Estimates for ideal, clean interfaces

Task: estimate the surrogate r²SCAN+rVV10 result for Re(0001)/YAlO3(010) (orthorhombic perovskite type) (remark: this method failed a lab check: a work of adhesion's change between two substrates).
Answer: ideal work of separation 2.03 J/m²

Task: estimate the surrogate r²SCAN+rVV10 result for rhombohedral Pt2Te3(0001) grown on hexagonal Hf3Al3C5(0001).
Answer: ideal work of separation 1.6 J/m²